Estimated by a model fitted to DFT

{"formula": "orthorhombic KAuO₂(010) with an orthorhombic MoO₃(100) overlayer", "xc": "ML-r²SCAN+rVV10", "work of separation [J/m²]": 0.35}
{"formula": "trigonal SnSe₂(0001) with a hexagonal Nb₃S₄(101̄0) overlayer", "xc": "ML-r²SCAN+rVV10", "remark": "this method failed a lab check: work of separation", "work of separation [J/m²]": 1.23}
{"formula": "orthorhombic YAlO₃(001) with a cubic ZrO₂(110) overlayer", "xc": "ML-r²SCAN+rVV10", "work of separation [J/m²]": 2.09}
{"formula": "rhombohedral Th₃N₄(0001) with an orthorhombic RuSb₂(010) overlayer", "xc": "ML-r²SCAN+rVV10", "work of separation [J/m²]": 1.15}
{"formula": "Pu2C3-type Y₂C₃(110) with a Chevrel-phase Mo₃Te₄(011̄2) overlayer", "xc": "ML-r²SCAN+rVV10", "work of separation [J/m²]": 1.59}
{"formula": "hexagonal PbI₂(0001) with a rhombohedral BaSiF₆(112̄0) overlayer", "xc": "ML-r²SCAN+rVV10", "work of separation [J/m²]": 0.18}
{"formula": "rhombohedral Bi₂Te₂S(0001) with a tetragonal Bi₂O₂Se(101) overlayer", "xc": "ML-r²SCAN+rVV10", "work of separation [J/m²]": 0.33}
{"formula": "orthorhombic Bi₂S₃(100) with a B2 LiTl(110) overlayer", "xc": "ML-r²SCAN+rVV10", "remark": "this method failed a lab check: work of separation", "work of separation [J/m²]": 0.74}
{"formula": "pyrochlore Bi₂Ir₂O₇(110) with an orthorhombic NiSi(111) overlayer", "xc": "ML-r²SCAN+rVV10", "work of separation [J/m²]": 3.58}
{"formula": "ζ-Fe2N-type W₂C(101) with a hexagonal NiAs(101̄1) overlayer", "xc": "ML-r²SCAN+rVV10", "work of separation [J/m²]": 3.65}
{"formula": "I-43m Pd16S7(110) on Pnma Rb2ZnCl4(010)", "xc": "ML-r²SCAN+rVV10", "remark": "this method failed a lab check: work of separation", "work of separation [J/m²]": 0.61}
{"formula": "monoclinic HfS₃(001) with an orthorhombic Ag₃Sn(100) overlayer", "xc": "ML-r²SCAN+rVV10", "remark": "this method failed a lab check: work of separation", "work of separation [J/m²]": 0.47}